Q: What does ML-r²SCAN give for SrAgSnPd3 in P-3m1?
A: The perceptual lightness L* is 78.

Task: estimate the ML-r²SCAN result for Sr2FeAgN in P4/mmm.
Answer: perceptual lightness L* 70

Task: estimate the ML-r²SCAN result for ScCo4Be8 in I4/mmm.
Answer: perceptual lightness L* 78

Task: estimate the ML-r²SCAN result for La2Ag3Ga4Sn in P-4m2.
Answer: perceptual lightness L* 80

Q: What does ML-r²SCAN give for Mn3Ti4Sb in R-3m?
A: The perceptual lightness L* is 77.

Task: estimate the ML-r²SCAN result for NbFeRuBi in I-4m2.
Answer: perceptual lightness L* 80

Q: What does ML-r²SCAN give for CaLaSrSn in F-43m?
A: The perceptual lightness L* is 75.

Q: What does ML-r²SCAN give for AgCr6Ir in R-3?
A: The perceptual lightness L* is 78.